Calculated results with some random noise added

Crystal; Space group; Case; Method; Remark; Result
bulk hexagonal BN; -; Al_B-O_N pair; approximate HSE06; -; binding energy of the complex formed via Al_B(0) + O_N(0) → Al_B–O_N(0) 2.26 eV
alpha-quartz SiO2; P3221; C atom occupying a Si site next to F substituting for O; approximate HSE06; -; complex binding energy with E_F at mid-gap 1.82 eV
2H-MoS2; P63/mmc; chlorine substituting for sulfur next to phosphorus in place of one sulfur atom; approximate HSE06; -; neutral binding energy 1.35 eV
β-Ga2O3; -; Li_Ga substitutional defect directly beside a single Li atom replacing Ga; approximate HSE06; -; binding energy of the complex formed via Li_Ga(-1) + Li_Ga(0) → Li_Ga–Li_Ga(-1) 1.6 eV
sapphire (Al2O3); -; Ca-on-Al substitution paired with a single La atom replacing Al at nearest-neighbour distance; approximate HSE06; -; complex binding energy with E_F at mid-gap 0 eV
4H-SiC; P63mc; C_Si-Ga_Si pair; approximate HSE06; -; fixed-charge binding energy for C_Si(0) + Ga_Si(0) → C_Si–Ga_Si(0) -0.02 eV
wurtzite GaN; P63mc; complex of an oxygen atom occupying a nitrogen site and the nitrogen vacancy; approximate HSE06; -; charge-conserving binding energy for O_N(+1) + v_N(-1) → O_N–v_N(0) 0.95 eV
rock-salt MgO; -; complex of fluorine replacing an oxygen atom and substitutional titanium on the magnesium sublattice; approximate HSE06; -; charge-neutral pair binding energy 0.02 eV
monoclinic ZrO2; -; complex of Mg at a Zr site and a F interstitial; approximate HSE06; "Mg_Zr–F_i(-1) can rearrange into a lower defect; Mg_Zr–F_i can rearrange into a lower defect; the host may rearrange around F_i(0); F_i can rearrange into a lower defect"; neutral binding energy 0.44 eV
zinc-blende GaAs; -; nearest-neighbour pair of substitutional Cu on the Ga site and Ga on the As sublattice; approximate HSE06; Cu_Ga–Ga_As can rearrange into a lower defect; association energy for Cu_Ga(-1) + Ga_As(0) → Cu_Ga–Ga_As(-1) 1.36 eV
zinc-blende GaSb; -; Si on Sb's site next to Si on Sb's site; approximate HSE06; -; charge-neutral pair binding energy -0.36 eV
HfO2; Pca21; Sc_Hf-Si_Hf complex; approximate HSE06; "the host may rearrange around Sc_Hf–Si_Hf(+2); the host may rearrange around Sc_Hf(+1)"; binding energy (positive if they attract) (Sc_Hf(+1) + Si_Hf(+1) → Sc_Hf–Si_Hf(+2)) 0.02 eV